# A fitted model's guesses for real and hypothetical materials (not simulated directly)

HfSi contact to β-Ga2O3(001) by ML-r2SCAN → energy per unit interface area -1.50 J/m2
NiGe on CdZnTe2(001) by ML-r2SCAN → energy per unit interface area 1.15 J/m2
YGa2 on diamond(110) by ML-r2SCAN → energy per unit interface area 3.90 J/m2
PtBi on AlAs(001) by ML-r2SCAN → energy per unit interface area 0.53 J/m2
PtGa2 contact to InAlP2(001) by ML-r2SCAN → energy per unit interface area 0.77 J/m2
MoRh3 contact to AlGaN2(0001) by ML-r2SCAN → energy per unit interface area 1.49 J/m2
La on ZnO(0001) by ML-r2SCAN → energy per unit interface area -7.06 J/m2
TaRh3 contact to BP(001) by ML-r2SCAN → energy per unit interface area 1.33 J/m2
V2H contact to diamond(001) by ML-r2SCAN → energy per unit interface area 3.05 J/m2
Os contact to H-terminated diamond(110) by ML-r2SCAN → energy per unit interface area 2.65 J/m2
Cu2Sb on 6H-SiC(000-1) by ML-r2SCAN → energy per unit interface area 1.60 J/m2
ZrC contact to AlGaN2(10-10) by ML-r2SCAN → energy per unit interface area 1.40 J/m2
RhBi contact to AlGaN2(0001) by ML-r2SCAN → energy per unit interface area 1.70 J/m2
Nb3Ir contact to CdSe(0001) by ML-r2SCAN → energy per unit interface area 0.66 J/m2
ErS contact to Ge(001) by ML-r2SCAN → energy per unit interface area 0.50 J/m2
CuSe2 contact to GaAs(110) by ML-r2SCAN → energy per unit interface area 0.29 J/m2